1. monoclinic AlIn₃Pd₂Ca₂ (space group No. 8): ML-r²SCAN lowest plasmon 11.9 eV
2. monoclinic Ta₇Ni₅ (space group No. 12): ML-r²SCAN lowest plasmon 20.0 eV
3. monoclinic NiCoAs₄ (space group No. 10): ML-r²SCAN lowest plasmon 20.6 eV
4. rhombohedral Pt₉Ni₉Tb₄La₂ (space group No. 166): ML-r²SCAN lowest plasmon 12.4 eV
5. rhombohedral Al₃La (space group No. 166): ML-r²SCAN lowest plasmon 13.6 eV
6. orthorhombic Hf₂Te₁₁ (space group No. 38): ML-r²SCAN lowest plasmon 15.4 eV
7. Y12Al16Ga3Ag6Ge9Ir12 (space group Amm2): ML-r²SCAN lowest plasmon 16.4 eV
8. tetragonal Hf₃CSbN (space group No. 139): ML-r²SCAN lowest plasmon 18.4 eV
9. trigonal Ta₇ScTe₂As₂C₅ (space group No. 150): ML-r²SCAN lowest plasmon 21.3 eV
10. rhombohedral PdPt₄Mo₂ (space group No. 166): ML-r²SCAN lowest plasmon 16.6 eV
11. orthorhombic RhY₃B₇ (space group No. 63): ML-r²SCAN lowest plasmon 18.3 eV
12. tetragonal Al₄Y₃Ba (space group No. 123): ML-r²SCAN lowest plasmon 12.2 eV
13. tetragonal Bi₁₁La₄S₁₇ (space group No. 139): ML-r2SCAN+rVV10 lowest plasmon 9.6 eV
14. hexagonal AgTi₄AsO₂ (space group No. 187): ML-r²SCAN lowest plasmon 14.2 eV
15. orthorhombic Bi₂SrF₁₁ (space group No. 72): ML-r²SCAN lowest plasmon 0.8 eV
16. orthorhombic Mg₂TbCa₂ (space group No. 65): ML-r²SCAN lowest plasmon 10.2 eV